non-crystalline 90.1SiO2-6.6Y2O3-3.3P2O5 (mol%) was studied in ML-r2SCAN with HSE06's shift (remark: a learned potential made the glass; this method failed a lab check), where its RI at 633 nm equals 1.526. Within ML-r2SCAN with HSE06's shift, non-crystalline 51.4Al2O3-28.8Lu2O3-19.8SiO2 (mol%) (remark: a learned potential made the glass; this method failed a lab check) is found to have a RI at 633 nm of 1.751.